Output of a DFT surrogate for possibly hypothetical materials.

1. PtSn2 contact on Si (110): ML-r2SCAN with HSE06 band edges (remark: this method failed a lab check) Ec − EF at the interface 0.7 eV